Machine-learning estimates, not calculations

β-Si3N4, Ta replacing a Si atom beside a S_N substitution | surrogate HSE06 | pair binding energy for a Fermi level at the valence band's top -0.56 eV
hafnon, HfSiO4, nearest-neighbour configuration of Ge on the Hf sublattice and one H atom in an interstitial position | ML-predicted HSE06 | Fermi-level-dependent binding energy at the conduction band's bottom -0.23 eV
monoclinic HfO2, Cu_Hf substitutional defect in the first coordination shell of a single Nb atom replacing Hf | ML-estimated HSE06 | complex binding energy, Cu_Hf(-3) + Nb_Hf(+1) → Cu_Hf–Nb_Hf(-2) 1.07 eV
ceria (CeO2), complex of substitutional P on the O sublattice and the O vacancy | estimated HSE06 | binding energy (attraction positive) for P_O(+6) + v_O(+2) → P_O–v_O(+8) -1 eV
cubic BN, O substituting for N adjacent to Ta at a site normally held by B | surrogate HSE06 | binding energy (Fermi level at mid-gap) -0.38 eV
4H-SiC (P63mc), F_C substitutional defect adjacent to the Sn-on-Si substitution | estimated HSE06 | neutral complex dissociation energy 1.22 eV
α-quartz SiO2, single Sb atom replacing Si in the first coordination shell of a vacancy left by a missing Si atom | ML-estimated HSE06 | binding energy with the Fermi level at the valence band's top 1.52 eV
crystalline InGaZnO4, with Ga and Zn ordered in rows, complex of one I atom in place of a host O atom and interstitial Co at nearest-neighbour separation | surrogate HSE06 | binding energy evaluated at the conduction band's bottom -0.32 eV
c-BAs, Y replacing a B atom paired with a Cu_i interstitial | ML-HSE06 | binding energy with the Fermi level at the valence band's top 0.41 eV
wurtzite GaN (P63mc), Sn_Ga-N_i pair | ML-HSE06 | binding energy (positive if they attract) (Fermi level at the valence band's top) -1.33 eV
Hf0.5Zr0.5O2 in hafnia's polar orthorhombic form, with Hf and Zr in alternate (001) planes, nearest-neighbor pair of gallium substituting for zirconium and arsenic in place of one oxygen atom | surrogate HSE06 | complex binding energy for total charge +6 2.82 eV
rutile GeO2, La occupying one Ge site adjacent to one N atom in place of a host O atom | estimated HSE06 | binding energy, neutral complex from neutral partners 0.45 eV
monoclinic ZrO2, nearest-neighbour pair of one F atom in an interstitial position and the Re_Zr substitutional defect | surrogate HSE06 | binding energy (positive if they attract) (Re_Zr(+1) + F_i(-1) → Re_Zr–F_i(0)) 0.33 eV
β-Ga2O3 (C2/m), one Co atom in an interstitial position immediately neighbouring the Cl_O substitutional defect | ML-estimated HSE06 | fixed-charge binding energy for Cl_O(+1) + Co_i(+2) → Cl_O–Co_i(+3) -0.96 eV
diamond cubic elemental silicon (No. 227), complex of vanadium in an interstitial position and vanadium in an interstitial position | ML-predicted HSE06 | binding energy of the complex for vanadiumᵢ[+1] + vanadiumᵢ[+1] ⇌ (vanadiumᵢ–vanadiumᵢ)[+2] (positive = bound) 0.7 eV
zinc-blende GaAs, single Li interstitial immediately neighbouring the Li interstitial | ML-predicted HSE06 | binding energy (positive if they attract) (Li_i(+1) + Li_i(+1) + 2 e⁻ → Li_i–Li_i(0)) -0.12 eV
wurtzite ZnO, Si atom occupying a Zn site next to Ti on the Zn site | surrogate HSE06 | binding energy at E_F = mid-gap -1.7 eV
rhombohedral LaAlO3 (R-3c), As replacing a La atom next to a Re atom occupying an Al site | estimated HSE06 | stabilization energy of the pair in As_La(0) + Re_Al(+3) → As_La–Re_Al(+3) 0.68 eV
2H-WSe2, one F atom in an interstitial position directly beside one Fe atom in place of a host W atom | ML-HSE06 | energy gain upon Fe_W(0) + F_i(-1) → Fe_W–F_i(-1) 0.06 eV
rock-salt MgO, Be_Mg-N_O complex | estimated HSE06 | complex binding energy, Be_Mg(0) + N_O(-1) → Be_Mg–N_O(-1) 0.62 eV
cubic Y2O3, Al on Y's site next to interstitial C | surrogate HSE06 | reaction energy gain for Al_Y(0) + C_i(-2) → Al_Y–C_i(-2) 0.87 eV
CaF2 (Fm-3m), nearest-neighbor pair of S on the F site and a C_Ca substitution | ML-predicted HSE06 | binding energy (positive if they attract) (C_Ca(+2) + S_F(+4) → C_Ca–S_F(+6)) 0.11 eV
anatase TiO2 (I41/amd), interstitial Ti beside Re in place of one Ti atom | surrogate HSE06 | charge-conserving binding energy for Re_Ti(0) + Ti_i(+2) → Re_Ti–Ti_i(+2) 0.51 eV
α-Al2O3, complex of copper substituting for aluminum and a nitrogen atom at an interstitial site | surrogate HSE06 | pair binding energy for a Fermi level at the valence band's top 0.3 eV
zinc-blende CdTe, complex of W substituting for Cd and Zr at a Cd site | estimated HSE06 | defect-pair binding energy for W_Cd(0) + Zr_Cd(+2) → W_Cd–Zr_Cd(+2) 0.22 eV
zinc-blende SiGe, substitutional Ga on the Ge sublattice next to an extra, interstitial Cu atom, an ordered alloy | ML-predicted HSE06 | binding energy (positive if they attract) (Fermi level at the conduction band's bottom) 0.35 eV
cuprite Cu2O, Na on Cu's site next to Sn on Cu's site | surrogate HSE06 | binding energy evaluated at mid-gap 0.18 eV
B3 AlAs, Mn on the Al sublattice adjacent to a single As vacancy | ML-estimated HSE06 | Fermi-level-dependent binding energy at the valence band's top 0.37 eV
zircon (ZrSiO4), nearest-neighbour configuration of one F atom in place of a host O atom and Ba occupying one Si site | ML-estimated HSE06 | charge-conserving binding energy for Ba_Si(-2) + F_O(+1) → Ba_Si–F_O(-1) 2.06 eV
2H-AlN, Sc on Al's site next to Y on Al's site | ML-HSE06 | association energy for Sc_Al(0) + Y_Al(0) → Sc_Al–Y_Al(0) -0.06 eV
hexagonal La2O3, F substituting for O paired with interstitial Li | estimated HSE06 | E_B (neutral) 0.45 eV
C (Fd-3m), Al in place of one C atom next to a Na interstitial | ML-HSE06 | binding energy, neutral complex from neutral partners 5.73 eV